Q: What does ML-r2SCAN give for amorphous Si48Y46B6 oxide (remark: a learned potential made the glass)?
A: The static dielectric constant is 10.2.

Task: estimate the ML-r2SCAN result for glassy Hf24.3Lu10.9O64.9 (remark: a learned potential made the glass).
Answer: static dielectric constant 17.8

Task: estimate the ML-r2SCAN result for glassy Hf25.1Mg12.4O62.5 (remark: a learned potential made the glass).
Answer: static dielectric constant 17.1

Q: What does ML-r2SCAN give for glassy Pb27.5Al13.8Zr7.9O24.9N25.9 (remark: a learned potential made the glass)?
A: The static dielectric constant is 21.1.

Q: What does ML-r2SCAN give for glassy Hf22.2Lu12.5Si5.7O29.8N29.8 (remark: a learned potential made the glass)?
A: The static dielectric constant is 20.0.

Task: estimate the ML-r2SCAN result for glassy Si28.67Nb3.29Sc0.99O67.05 (remark: a learned potential made the glass).
Answer: static dielectric constant 4.57

Task: estimate the ML-r2SCAN result for glassy silicon-selenium-sulfur (12 at.% Si, 59 at.% Se and 29 at.% S) (remark: a learned potential made the glass).
Answer: static dielectric constant 6.03

Task: estimate the ML-r2SCAN result for glassy niobium-germanium-silicon-selenium (37 at.% Nb, 28 at.% Ge, 6 at.% Si and 29 at.% Se) (remark: a learned potential made the glass).
Answer: static dielectric constant 17.8

Task: estimate the ML-r2SCAN result for amorphous Ba60Al19Ga15Ir6 oxide (remark: a learned potential made the glass).
Answer: static dielectric constant 14.6

Q: What does ML-r2SCAN give for glassy arsenic-antimony-tellurium-selenium (15 at.% As, 6 at.% Sb, 10 at.% Te and 69 at.% Se) (remark: a learned potential made the glass)?
A: The static dielectric constant is 14.5.

Q: What does ML-r2SCAN give for glassy germanium-tellurium-selenium-sulfur (18 at.% Ge, 60 at.% Te, 16 at.% Se and 6 at.% S) (remark: a learned potential made the glass)?
A: The static dielectric constant is 21.5.

Task: estimate the ML-r2SCAN result for amorphous Hf58Si31La11 oxynitride with 15% N (remark: a learned potential made the glass).
Answer: static dielectric constant 15.4

Q: What does ML-r2SCAN give for glassy Hf17In12.4Si6O64.6 (remark: a learned potential made the glass)?
A: The static dielectric constant is 15.0.

Task: estimate the ML-r2SCAN result for amorphous Al39Si38Ge23 oxide (remark: a learned potential made the glass).
Answer: static dielectric constant 5.75

Q: What does ML-r2SCAN give for glassy germanium-selenium-sulfur (49 at.% Ge, 41 at.% Se and 10 at.% S) (remark: a learned potential made the glass)?
A: The static dielectric constant is 19.5.

Q: What does ML-r2SCAN give for glassy Ta14.9Al9.1Hf8.4O67.6 (remark: a learned potential made the glass)?
A: The static dielectric constant is 15.2.

Task: estimate the ML-r2SCAN result for glassy germanium-antimony-tellurium (8 at.% Ge, 33 at.% Sb and 59 at.% Te) (remark: a learned potential made the glass).
Answer: static dielectric constant 41.8

Q: What does ML-r2SCAN give for glassy Bi31.2Ge7.3O61.5 (remark: a learned potential made the glass)?
A: The static dielectric constant is 23.4.

Task: estimate the ML-r2SCAN result for amorphous Si42C17H41 at 1.987 g/cm³ (remark: a learned potential made the glass).
Answer: static dielectric constant 8.6

Q: What does ML-r2SCAN give for glassy Sn21.6Mg8.2Al7.5O62.7 (remark: a learned potential made the glass)?
A: The static dielectric constant is 12.9.

Q: What does ML-r2SCAN give for amorphous Hf55Te26Ti19 oxide (remark: a learned potential made the glass)?
A: The static dielectric constant is 19.1.

Task: estimate the ML-r2SCAN result for glassy Te21.04Si12.02Al0.33O66.61 (remark: a learned potential made the glass).
Answer: static dielectric constant 13.1

Task: estimate the ML-r2SCAN result for glassy In8.5Sn8.8Ta7.8W6.3O68.7 (remark: a learned potential made the glass).
Answer: static dielectric constant 15.0

Task: estimate the ML-r2SCAN result for glassy gallium-germanium-tellurium (21 at.% Ga, 32 at.% Ge and 47 at.% Te) (remark: a learned potential made the glass).
Answer: static dielectric constant 21.4

Q: What does ML-r2SCAN give for glassy Ta11.1Ba10.7Ti10.4Nb2.4O65.3 (remark: a learned potential made the glass)?
A: The static dielectric constant is 17.8.

Task: estimate the ML-r2SCAN result for glassy Ga19.4Sn17.2O63.4 (remark: a learned potential made the glass).
Answer: static dielectric constant 13.3

Q: What does ML-r2SCAN give for glassy Hf25Ca18.9O30.3N25.8 (remark: a learned potential made the glass)?
A: The static dielectric constant is 18.3.

Q: What does ML-r2SCAN give for glassy copper-boron-carbon-hydrogen (15 at.% Cu, 16 at.% B, 19 at.% C and 50 at.% H, 1.889 g/cc) (remark: a learned potential made the glass)?
A: The static dielectric constant is 7.5.

Task: estimate the ML-r2SCAN result for amorphous La$_{0.76}$Ti$_{0.24}$O$_{1.62}$ (remark: a learned potential made the glass).
Answer: static dielectric constant 25.0

Task: estimate the ML-r2SCAN result for glassy cobalt-silicon (14 at.% Co and 86 at.% Si, 2.395 g/cc) (remark: a learned potential made the glass).
Answer: static dielectric constant 18.7

Q: What does ML-r2SCAN give for glassy La37.3Hf1.2Ba1.6O59.9 (remark: a learned potential made the glass)?
A: The static dielectric constant is 26.0.

Task: estimate the ML-r2SCAN result for amorphous In45Te32S23 (remark: a learned potential made the glass).
Answer: static dielectric constant 20.0